{"formula": "ZrIr₂ deposited on AlGaN₂ (0001)", "xc": "ML-r²SCAN", "interfacial energy per unit area (γ_int) [J m⁻²]": 1.19}
{"formula": "amorphous Zn53Co38B9 oxynitride with 34% N", "xc": "ML-r²SCAN", "remark": "a learned potential made the glass", "dielectric constant κ (static)": 13.8}
{"formula": "ZnS₀.₂₅Se₀.₆₂₅Te₀.₁₂₅/ZnS₀.₃₇₅Se₀.₆₂₅ heterojunction, pseudomorphic on GaAs(110)", "xc": "ML-HSE06 with spin–orbit coupling", "remark": "this method failed a lab check", "barrier height for holes going from ZnS₀.₂₅Se₀.₆₂₅Te₀.₁₂₅ to ZnS₀.₃₇₅Se₀.₆₂₅ [eV]": 0.29}
{"formula": "NiGe64", "sg": "R-3m", "case": "interstitial H", "xc": "an ML model of the study of a defect (r²SCAN, against HSE06's band edges)", "remark": "further charges may be stable", "mid-gap defect formation energy in the most favourable chemical-potential limit [eV]": 1.72}
{"formula": "Be2GaGeSiN5", "sg": "C2221", "xc": "ML-r²SCAN", "hole effective mass [m_e]": 1.20}
{"formula": "SrSnO₃/Sr₀.₅Pb₀.₅SnO₃ heterojunction, pseudomorphic on PbSnO₃(001)", "xc": "an ML model of a dielectric-dependent hybrid with spin–orbit coupling", "remark": "this method failed a lab check", "barrier height for electrons going from SrSnO₃ to Sr₀.₅Pb₀.₅SnO₃ [eV]": 0.11}
{"formula": "Cu3Au(111) on In2O3(110) (bixbyite structure)", "xc": "ML-r²SCAN+rVV10", "remark": "this method failed a lab check", "separation work [J m⁻²]": 1.48}
{"formula": "CuCdBS3", "sg": "Cc", "case": "(001) surface", "xc": "ML-r²SCAN+rVV10", "valence band maximum below the vacuum level [eV]": 5.32}
{"formula": "CdSe/In₀.₃₇₅Ga₀.₆₂₅As₀.₃₁₂₅Sb₀.₆₈₇₅ heterojunction, pseudomorphic on GaAs₀.₁₈₇₅Sb₀.₈₁₂₅(001)", "xc": "ML-HSE06 with spin–orbit coupling", "remark": "this method failed a lab check", "barrier height for electrons going from CdSe to In₀.₃₇₅Ga₀.₆₂₅As₀.₃₁₂₅Sb₀.₆₈₇₅ [eV]": 0.31}
{"formula": "amorphous 58.2HfO₂–22.7Y₂O₃–10.6Al₂O₃–8.5Ta₂O₅ (mol%)", "xc": "ML-r²SCAN+rVV10", "remark": "a learned potential made the glass", "elastic modulus [GPa]": 131}
{"formula": "Y3MgPb3Au2", "sg": "P4mm", "xc": "ML-r²SCAN", "modulus of rigidity [GPa]": 29.2}
{"formula": "Sc₆NiP₂", "sg": "P-62m", "xc": "ML-r²SCAN", "intrinsic resistivity at 300 K [uOhm cm]": 91}
{"formula": "Na₄HgP₂ (10-14)", "sg": "R-3m", "case": "from the bulk band edges", "xc": "ML-HSE06", "valence band maximum below the vacuum level [eV]": 3.53}
{"formula": "Pd₁₂Ru₃Pt", "sg": "Imm2", "xc": "ML-r²SCAN", "modulus of rigidity [GPa]": 72}
{"formula": "F-43m AgI(100) on P4/nmm BaHBr(001)", "xc": "ML-r²SCAN+rVV10 with HSE06 band edges", "barrier height for holes going from AgI to BaHBr [eV]": 0.59}
{"formula": "amorphous 71.1SnO₂–17.8HfO₂–9.4Ga₂O₃–1.7In₂O₃ (mol%)", "xc": "ML-r²SCAN+rVV10", "remark": "a learned potential made the glass", "elastic modulus [GPa]": 133}